Approximate values from a learned model for possibly hypothetical materials (not simulated directly)

When the (111) AlZn₅Se₅S surface in P1 (from the bulk band edges) is calculated with ML-r2SCAN, the ionization energy is 5.15 eV.
We ran ML-HSE06 on the (130) ScSbO₄ surface in Cmcm (from the bulk band edges) and found that its ionization energy is 8.31 eV.